Formula; Space group; Method; Absorption coefficient at 589 nm from direct transitions [per μm]
AgP₃O₈; P-3m1; ML-r²SCAN shifted to the HSE06 gap; 0.0